Estimates from a network trained on simulations for possibly hypothetical materials (not calculations)

Within ML-DFT-r2SCAN, Ti2ON [#123] is found to have an interband contribution to ε2 at 3 eV of 1.8.
Within ML-DFT-r2SCAN, Rh2SiSb [P21/m] is found to have an interband contribution to ε2 at 3 eV of 15.
Sr2Rh5B2 [R-3m] was studied in ML-DFT-r2SCAN, where its interband contribution to ε2 at 3 eV equals 10.
Within ML-DFT-r2SCAN, ZrScC2 [#63] is found to have an interband contribution to ε2 at 3 eV of 9.
Within ML-DFT-r2SCAN, Ga2Ni3Mg2 [#166] is found to have an interband contribution to ε2 at 3 eV of 9.
Within ML-DFT-r2SCAN, Al3AgP4Pd20 [#123] is found to have an interband contribution to ε2 at 3 eV of 12.
Ru2Ga5Al5Sc4 [#13] was studied in ML-DFT-r2SCAN, where its interband contribution to ε2 at 3 eV equals 18.
Within ML-DFT-r2SCAN, RuCoLaSi2 [#119] is found to have an interband contribution to ε2 at 3 eV of 11.
Within ML-r2SCAN+rVV10, IrLaTe2 [#166] is found to have an interband contribution to ε2 at 3 eV of 13.
Rh3Ru2Co5Zn5 [#38] was studied in ML-DFT-r2SCAN, where its interband contribution to ε2 at 3 eV equals 16.
Within ML-DFT-r2SCAN, SrLaPd4Hf2 [P-6m2] is found to have an interband contribution to ε2 at 3 eV of 9.
Zn4Au5Ni [#123] was studied in ML-DFT-r2SCAN, where its interband contribution to ε2 at 3 eV equals 9.
La6AsP2Se3 [C2/m] was studied in ML-r2SCAN+rVV10, where its interband contribution to ε2 at 3 eV equals 5.3.
Within ML-DFT-r2SCAN, Os5GeSi2 [#55] is found to have an interband contribution to ε2 at 3 eV of 19.
Within ML-DFT-r2SCAN, Hf2FeCu2 [C2/m] is found to have an interband contribution to ε2 at 3 eV of 14.
Within ML-DFT-r2SCAN, V2SrNi [P4/mmm] is found to have an interband contribution to ε2 at 3 eV of 13.
Ba5Gd4Ga5Ge5Sb6 [P4/nmm] was studied in ML-DFT-r2SCAN, where its interband contribution to ε2 at 3 eV equals 15.
Within ML-DFT-r2SCAN, CrMo3W4 [#123] is found to have an interband contribution to ε2 at 3 eV of 23.
Within ML-r2SCAN+rVV10, Bi4Sn11In26Ba9 [#71] is found to have an interband contribution to ε2 at 3 eV of 14.
CaLaMg4B18 [R3m] was studied in ML-DFT-r2SCAN, where its interband contribution to ε2 at 3 eV equals 6.9.
Within ML-DFT-r2SCAN, GaCaSi4 [#12] is found to have an interband contribution to ε2 at 3 eV of 22.
Within ML-DFT-r2SCAN, Sc4IrLa [#63] is found to have an interband contribution to ε2 at 3 eV of 11.
Within ML-DFT-r2SCAN, Cr2Al3C4 [P63/mmc] is found to have an interband contribution to ε2 at 3 eV of 10.
Within ML-DFT-r2SCAN, GaFe4Mg2Ge [#123] is found to have an interband contribution to ε2 at 3 eV of 13.